# Machine-learning estimates (not simulated directly)

When a ScNiAg2(110) slab (Cmmm) is calculated with ML-r2SCAN, the work function is 3.99 eV.

We ran ML-r2SCAN on BaAgAs3O9 (P212121) and found that its bulk modulus is 47.3 GPa.

We ran ML-r2SCAN+rVV10 on HgIn4Br5 (Amm2) and found that its energy of formation is -0.64 eV/atom.

When a K2TlInO4(01-18) slab (R-3m) (from the bulk band edges) is calculated with ML-HSE06, the ionization energy is 5.17 eV.